Formula; Functional; Work of adhesion W_adh for rigid separation [J/m^2]
ML tin diselenide/titanium diselenide interface; ML-r2SCAN+rVV10; 0.24
monolayer PbI2 on Ir(111); ML-r2SCAN+rVV10; 0.45
ML bismuth telluride/palladium(111) interface; ML-r2SCAN+rVV10; 1.86
monolayer PtSe2 on PtTe; ML-r2SCAN+rVV10; 0.35
ML molybdenum ditelluride/rhodium(111) interface; ML-r2SCAN+rVV10; 1.68
ML palladium disulfide/antimony(01-12) interface; ML-r2SCAN+rVV10; 0.36
monolayer SnS on TiTe2; ML-r2SCAN+rVV10; 0.33
ML zirconium trisulfide/indium(101) interface; ML-r2SCAN+rVV10; 0.41
ML tin diselenide/iridium(111) interface; ML-r2SCAN+rVV10; 2.80
ML molybdenum diselenide/rhodium(110) interface; ML-r2SCAN+rVV10; 1.57
ML bismuth oxyiodide/rhenium(0001) interface; ML-r2SCAN+rVV10; 0.72
ML tin diselenide/tantalum carbide (100) interface; ML-r2SCAN+rVV10; 1.24